Machine-learned estimates follow: all values approximate what the named method would give, and none is a calculation or measurement. Some random noise has been added.

ML-r2SCAN+rVV10 predicts the relaxed film-substrate work of separation for TiN (001) on B-type pentoxide-structured Nb₂O₅ (111) with carbon at 9.9 atoms per nm² trapped beneath the film (remark: this method failed a lab check: a work of adhesion's change between two substrates) to be 0.4 J m⁻².
The ML-DFT-r2SCAN value of the work of separation for Ga (010) on ZrO₂ (110) (polar orthorhombic hafnia type) with 10.8 atoms of boron per square nanometre between them (remark: not checked against measurements) is 1.2 J m⁻².
For the Ir (001)/rhombohedral perovskite-structured LaAlO₃ (112̄0) stack with 4.9 atoms of oxygen per square nanometre between the layers (remark: not checked against measurements), the ML-DFT-r2SCAN impurity-modified work of separation is about 1.35 J m⁻².
For the relaxed interfacial work of separation of Cr (110) deposited over fluorine at an areal density of 11.2 nm^-2 on Pb-terminated tetragonal perovskite-structured PbTiO₃ (100) (remark: not checked against measurements), ML-DFT-r2SCAN yields 0.37 J m⁻².
The ML-DFT-r2SCAN data give the separation energy per unit area (after relaxation, impurity kept on the side that minimizes the energy) for Al₃Sc (111) bonded to molybdenum disilicide-structured WSi₂ (001) with 4.9e14 atoms/cm² of chlorine in between (remark: not checked against measurements) as 0.57 J m⁻².
For the Zn (0001)-on-B-terminated CuAl2-structured W₂B (001) interface carrying 2.2e14 fluorine atoms per square centimetre (remark: this method has passed no lab check, and failed one on pairs that react), the ML-r2SCAN+rVV10 work of separation is about 1.69 J m⁻².
Note on Pd (111) on delafossite-structured PtCoO₂ (011̄2) with sulfur impurities at 9.7e14 cm⁻² between them (remark: this method has passed no lab check, and failed one on pairs that react): interfacial work of separation (both surfaces relaxed, impurity retained by the one that binds it more strongly) with ML-r2SCAN+rVV10 is about 1.24 J m⁻².
For TiN (001) on Zr-terminated orthorhombic perovskite-structured SrZrO₃ (010) with 12.6 atoms/nm² of boron between them (remark: this method failed a lab check: a work of adhesion's change between two substrates), the relaxed separation energy per unit area expected from ML-r2SCAN+rVV10 is 1.59 J m⁻².
[ML-DFT-r2SCAN] The relaxed work of separation for a film of Pt (111) on wolframite-structured InTaO₄ (1̄11) with 0.45 ML of carbon at the interface (remark: not checked against measurements) is 0.6 J m⁻².
Our ML-r2SCAN+rVV10 estimate of the relaxed separation energy per unit area for the Pd (111)/tugarinovite-structured MoO₂ (1̄01) stack with fluorine at an areal density of 6.2 nm^-2 between the layers (remark: this method has passed no lab check, and failed one on pairs that react) is 1.52 J m⁻².
If you need the impurity-modified work of separation for NiAl (110) bonded to Y-terminated aluminium diboride-structured YB₂ (0001) with a sheet density of 8.5e14 magnesium atoms per cm² in between (remark: this method has passed no lab check, and failed one on pairs that react), ML-r2SCAN+rVV10 gives 2.3 J m⁻².
At the ML-r2SCAN+rVV10 level, the relaxed separation work (lower of the values for leaving the impurity on the film or on the substrate) for MnP-structured NiGe (111) coated with Cd (0001), with manganese at 0.45 monolayer coverage at the boundary (remark: this method has passed no lab check, and failed one on pairs that react) is about 1.6 J m⁻².
With exchange and correlation described by ML-DFT-r2SCAN, the separation energy per unit area (after relaxation, impurity kept on the side that minimizes the energy) for Pd (001) on wolframite-structured InTaO₄ (1̄11) with a sheet density of 8.4e14 magnesium atoms per cm² trapped beneath the film (remark: not checked against measurements) is 1.9 J m⁻².
Applied to a film of Re (0001) on TiO₂ (101) (rutile type) with 9.0e14 atoms/cm² of aluminum at the interface (remark: not checked against measurements), ML-DFT-r2SCAN gives the relaxed separation work as 1.8 J m⁻².
ML-DFT-r2SCAN predicts the relaxed interfacial work of separation for TiSi-terminated Mn5Si3-structured Ti₅Si₃ (101̄1) covered first with an amount of boron equivalent to 0.35 ML and then with Cr (110) (remark: not checked against measurements) to be about 4.59 J m⁻².
